Estimated by a model fitted to DFT

Compound & Method & Remark & Work of separation [J/m²] \\
\hline
ZnSiN₂(010) (Pna2₁) grown on ZnS(110) (F4̄3m) & ML-predicted r²SCAN+rVV10 & - & 1.04 \\
Dy(0001) (P6₃/mmc) grown on BaSiO₃(001) (P2₁2₁2₁) & ML-predicted r²SCAN+rVV10 & this method failed a lab check: work of separation & 1.14 \\
Pd₃Te₂(010) (Cmcm) grown on YSe(100) (Fm3̄m) & ML-predicted r²SCAN+rVV10 & - & 2.05 \\
YbIn(100) (Pm3̄m) grown on Ta₂C(0001) (P3̄m1) & ML-predicted r²SCAN+rVV10 & - & 3.27 \\